Neural-network predictions for real and hypothetical materials (not first-principles results):

- CdₓMg₁₋ₓS (x = 0.3125)/Si₁₋ₓGeₓ (x = 0.5) heterojunction, coherently strained to (001)-oriented GaSb: ML-HSE06+SOC (remark: this method failed a lab check) electron barrier from Cd₀.₃₁₂₅Mg₀.₆₈₇₅S into Si₀.₅Ge₀.₅ -0.61 eV
- Zr₂CoMoRhW(110) [No. 74]: ML-DFT (r2SCAN) work function φ 3.80 eV
- KTaₓNb₁₋ₓO₃ (x = 0.5)/AgSbO₃ heterojunction, coherently strained to (001)-oriented AgSbO₃: an ML model of a dielectric-dependent hybrid+SOC (remark: this method failed a lab check) electron barrier from KTa₀.₅Nb₀.₅O₃ into AgSbO₃ -1.72 eV
- CuV₁₃Cr₁₄O₇₇ [No. 1]: ML-hybrid DFT (HSE06) predicted band gap E_g 1.89 eV